Surrogate-model predictions

ML-estimated r2SCAN+rVV10 gives P42/n Zr3Ge(100) on Fd-3m LaRu2(100) a W_sep of 3.76 J/m^2. ML-estimated r2SCAN+rVV10 gives triclinic HZO(101) [baddeleyite (-101)] with a Nb3Se4(10-10) overlayer (remark: this method failed a lab check: work of separation) a W_sep of 1.27 J/m^2. ML-estimated r2SCAN+rVV10 gives Fm-3m Ag(111) on F-43m ZnTe(100) (remark: this method failed a lab check: work of separation) a W_sep of 0.87 J/m^2. ML-estimated r2SCAN+rVV10 gives Cmcm AgCuS(010) on P4/nmm SrHCl(001) a W_sep of 0.39 J/m^2. ML-estimated r2SCAN+rVV10 predicts that titanium monosilicide (110) with an indium(001) overlayer has a W_sep of 1.68 J/m^2. ML-estimated r2SCAN+rVV10 predicts that MgCu2(100) with a cobalt monosilicide (100) overlayer has a W_sep of 2.72 J/m^2. ML-estimated r2SCAN+rVV10 predicts that cobalt monogermanide (110) with a scandium arsenide (100) overlayer has a W_sep of 1.96 J/m^2. ML-estimated r2SCAN+rVV10 predicts that P63mc BeO(0001)A on R-3m Sr3P2O8(0001) has a W_sep of 2.25 J/m^2. ML-estimated r2SCAN+rVV10 predicts that Y3TaO7(100) with an YbHg(110) overlayer (remark: this method failed a lab check: work of separation) has a W_sep of 1.66 J/m^2. ML-estimated r2SCAN+rVV10 predicts that VFeSb(110) with a calcium sulfide (100) overlayer has a W_sep of 0.82 J/m^2. ML-estimated r2SCAN+rVV10 predicts that cesium bromide (110) with a titanium dioxide (101) [I4_1/amd] overlayer has a W_sep of 0.35 J/m^2. ML-estimated r2SCAN+rVV10 gives Ce(001) on B-ended TiB2(0001) (aluminium diboride structure) (remark: this method has passed no lab check, and failed one on pairs that react) a W_sep of 5.1 J/m^2.